A fitted model's guesses for materials that may not exist

Compound, Space group, System, Functional, Remark, Result
LiBi4InO8, P-1, -, ML-r²SCAN, -, ε(0) 31.3
Li3SeF, Cmm2, -, ML-r²SCAN, -, elastic shear modulus 23.8 GPa
molybdenum diselenide (0001) (P63/mmc) with a zirconium(0001) (P63/mmc) overlayer, -, -, ML-r2SCAN+rVV10 with HSE06 band edges, this method failed a lab check, n-type Schottky barrier 0.61 eV
ordered YSb3Te5.5S0.5, R3, -, ML-r2SCAN+rVV10, -, incompressibility 28.4 GPa
Fm-3m CsH(100) on R-3m YOF(0001), -, -, ML-r2SCAN+rVV10 with HSE06 band edges, -, valence band offset (CsH relative to YOF) 3.52 eV
InPO4, Cmcm, point defect S_O, ML-DD-RSH-CAM, further charges may be stable, (0/+1) donor level above the valence band 2.25 eV
Rh8RuNiFe2, C222, -, ML-r²SCAN, -, enthalpy of formation -0.04 eV per atom
AlGaAs2(001)/Sc2Sb interface, -, -, ML-r2SCAN with HSE06 band edges, this method failed a lab check, n-type Schottky barrier 0.62 eV
In5O6(BO3), Cmc21, -, ML-HSE, -, estimated band-gap energy 2.88 eV
Tl2FeLa6(11-21) surface, P-62m, -, ML-RPBE, -, F adsorption energy (RPBE) -2.70 eV
SnYF7, P21, -, ML-HSE, -, estimated band-gap energy 7.54 eV
Y2GaS, R-3m, -, ML-r2SCAN+rVV10, -, incompressibility 76 GPa
ZrCaNa2Se4, P2/m, -, ML-r2SCAN+rVV10, -, conduction-band effective mass 0.55 m_0
non-crystalline Zr0.86W0.14O2.14, -, -, ML-r²SCAN, a learned potential made the glass, static dielectric constant 21.8
Bi3TlO4Br2, Amm2, -, ML-r²SCAN, -, enthalpy of formation -1.23 eV per atom
W3Pd3Mn5Ba4O25, P-1, -, ML-HSE, -, estimated band-gap energy 1.60 eV
NiTe, P3m1, (0001) surface, ML-RPBE, -, N adsorption energy (RPBE) 2.27 eV
non-crystalline Sb4Se84Te12, -, -, ML-r²SCAN, a learned potential made the glass, static dielectric constant 12.7
non-crystalline Si0.49Sr0.44Sc0.07O1.525, -, -, ML-HSE, a learned potential made the glass, estimated bandgap with tail states 5.40 eV
sodium fluoride (110) covered by ruthenium aluminide (110), -, -, ML-r2SCAN+rVV10, this method failed a lab check, work of interfacial separation per unit area 0.60 J/m^2
Bi2GeTe4(0001) (R-3m)/lead sulfide (100) (Fm-3m) stack, -, -, ML-r2SCAN+rVV10 with HSE06 band edges, -, valence band offset (Bi2GeTe4 relative to PbS) -0.66 eV
NiPt2Si6, Immm, -, ML-r²SCAN, -, ωp 4.90 eV
C13H15NO5S, P-1, -, ML-r²SCAN, -, incompressibility 12.4 GPa
AgNa2Ge3O12, P-1, -, ML-r²SCAN, -, estimated band-gap energy 0.94 eV